Output of a DFT surrogate for possibly hypothetical materials

Within ML-r2SCAN, mercury in hexagonal close-packed cobalt at 750 K is found to have a grain boundary segregation free energy of -0.6 eV.
Within ML-r2SCAN, the Rh impurity in Al at T = 850 K is found to have a grain boundary segregation free energy of -0.5 eV.
the Se impurity in Cu at T = 400 K was studied in ML-r2SCAN, where its grain boundary segregation free energy equals -0.9 eV.
the Sn impurity in Co at T = 550 K was studied in ML-r2SCAN, where its grain boundary segregation free energy equals -0.6 eV.
the Ca impurity in Cu at T = 700 K was studied in ML-r2SCAN, where its grain boundary segregation free energy equals -1.3 eV.
the Y impurity in Pt at T = 900 K was studied in ML-r2SCAN, where its grain boundary segregation free energy equals -0.7 eV.
Within ML-r2SCAN, the Br impurity in Co at T = 700 K is found to have a grain boundary segregation free energy of -1.2 eV.
the Mn impurity in Ti at T = 500 K was studied in ML-r2SCAN, where its grain boundary segregation free energy equals -0.2 eV.
the Rh impurity in Ni at T = 450 K was studied in ML-r2SCAN, where its grain boundary segregation free energy equals -0.3 eV.
Y in Ag at 450 K was studied in ML-r2SCAN, where its grain boundary segregation free energy equals -0.4 eV.
Within ML-r2SCAN, O in Ir at 900 K is found to have a grain boundary segregation free energy of -1.3 eV.
Within ML-r2SCAN, the Br impurity in Co at T = 800 K is found to have a grain boundary segregation free energy of -1.2 eV.
the K impurity in Ni at T = 400 K was studied in ML-r2SCAN, where its grain boundary segregation free energy equals -2.0 eV.
Within ML-r2SCAN, the La impurity in Ag at T = 800 K is found to have a grain boundary segregation free energy of -0.9 eV.
Within ML-r2SCAN, the Ca impurity in Ir at T = 700 K is found to have a grain boundary segregation free energy of -1.5 eV.
Within ML-r2SCAN, the Ta impurity in W at T = 500 K is found to have a grain boundary segregation free energy of -0.2 eV.
the Mo impurity in Co at T = 900 K was studied in ML-r2SCAN, where its grain boundary segregation free energy equals -0.3 eV.
Within ML-r2SCAN, the Tl impurity in Cu at T = 450 K is found to have a grain boundary segregation free energy of -0.8 eV.
Within ML-r2SCAN, the Rh impurity in Cu at T = 650 K is found to have a grain boundary segregation free energy of -0.1 eV.
Within ML-r2SCAN, the Zr impurity in Co at T = 750 K is found to have a grain boundary segregation free energy of -1.0 eV.
Within ML-r2SCAN, Rh in Al at 400 K is found to have a grain boundary segregation free energy of -0.5 eV.
the Tl impurity in Cu at T = 850 K was studied in ML-r2SCAN, where its grain boundary segregation free energy equals -0.7 eV.
Within ML-r2SCAN, the Be impurity in Al at T = 450 K is found to have a grain boundary segregation free energy of -0.4 eV.
the Ba impurity in W at T = 900 K was studied in ML-r2SCAN, where its grain boundary segregation free energy equals -3.0 eV.
Within ML-r2SCAN, the S impurity in Rh at T = 450 K is found to have a grain boundary segregation free energy of -1.6 eV.
Within ML-r2SCAN, Sr in Ni at 750 K is found to have a grain boundary segregation free energy of -2.2 eV.
the W impurity in Al at T = 900 K was studied in ML-r2SCAN, where its grain boundary segregation free energy equals -0.3 eV.
the Tl impurity in Ir at T = 600 K was studied in ML-r2SCAN, where its grain boundary segregation free energy equals -1.1 eV.
the V impurity in Ru at T = 500 K was studied in ML-r2SCAN, where its grain boundary segregation free energy equals -0.2 eV.
Within ML-r2SCAN, In in Cu at 900 K is found to have a grain boundary segregation free energy of -0.5 eV.
Within ML-r2SCAN, Rh in Cu at 600 K is found to have a grain boundary segregation free energy of -0.1 eV.
Within ML-r2SCAN, Zn in Mo at 550 K is found to have a grain boundary segregation free energy of -0.6 eV.